# Approximate values from a learned model for materials that may not exist (not first-principles results)

crystal	method	remark	work of interfacial separation [J/m^2]
BeO(10-10) [P63mc]/La2Si2O7(011) [P21/c] interface	ML-r2SCAN+rVV10	this method failed a lab check	1.0
I4/mmm TiAl3(112) on P-3m1 Ba3MgNb2O9(11-20), fit 3	ML-r2SCAN+rVV10	this method failed a lab check	1.4
Ta3S2(010) [Aem2]/Ge(111) [Fd-3m] interface, fit 2	ML-r2SCAN+rVV10	this method failed a lab check	0.6
ScAlN2(100) [Pmc21] [wurtzite (11-20)]/4H SiC(10-10) interface	ML-r2SCAN+rVV10	this method failed a lab check	2.7
Pa-3 CoS2(100) on Fm-3m ThGe(100)	ML-r2SCAN+rVV10	this method failed a lab check	1.5
In(101) [I4/mmm]/SnO2(100) [P42/mnm] interface	ML-r2SCAN+rVV10	this method failed a lab check	1.0
CaTiO3(100) [Pnma]/ScAlN2(110) [Pmc21] [wurtzite (10-10)] interface	ML-r2SCAN+rVV10	this method failed a lab check	1.7
I-42d AgGaS2(101) on Fm-3m ScN(100)	ML-r2SCAN+rVV10	this method failed a lab check	0.8